# Properties predicted by machine learning for possibly hypothetical materials (not first-principles results)

With an ML model of a learned potential, we obtain for amorphous Ge38Si13S49 a mass per unit volume of 2.96 g cm⁻³.
Calculations on amorphous silicon magnesium oxynitride (Si0.79Mg0.21O1.28N0.34) with an ML model of a learned potential yield a mass per unit volume of 2.55 g cm⁻³.
With an ML model of a learned potential, we obtain for a-Al0.63La0.2Y0.09Si0.08O1.54 a mass per unit volume of 3.93 g cm⁻³.
Calculations on a-Si0.73Sc0.14La0.13O1.87 with an ML model of a learned potential yield a mass per unit volume of 2.94 g cm⁻³.